# Surrogate-model predictions for possibly hypothetical materials (not first-principles results)

Calculations on (Ga,B)Ox-inserted amorphous SiO2/HfO2 (inserted cations: 75% Ga, 25% B) with ML-r²SCAN (remark: a learned potential made the glass; this method failed a lab check; the HfO2 is largely crystalline) yield a shift in threshold voltage of 0.097 V.